At the ML-r2SCAN+rVV10 level, CdCu2Ge3S8 (#5) shows a ZPE of 40.5 meV atom⁻¹. According to ML-r²SCAN, AuNi4Sc5 (#123) has a ZPE of 29.1 meV atom⁻¹. According to ML-r²SCAN, LaN3F (#11) has a ZPE of 82 meV atom⁻¹. At the ML-r²SCAN level, Sn4RhMn (#97) shows a ZPE of 22.8 meV atom⁻¹. At the ML-r2SCAN+rVV10 level, HfSnTe4 (C2/m) shows a ZPE of 18.2 meV atom⁻¹. At the ML-r²SCAN level, Y3Ge6N11 (#100) shows a ZPE of 77 meV atom⁻¹. At the ML-r2SCAN+U level, CrMnGeO6 (#102) shows a ZPE of 81 meV atom⁻¹. According to ML-r²SCAN, Pd4Sr (#139) has a ZPE of 22.0 meV atom⁻¹.